Predictions of a model fitted to DFT for possibly hypothetical materials (not first-principles results):

ML-r2SCAN+U run on Cu5Zn4Te3O18 in No. 15 finished: E_form = -1.18 eV per atom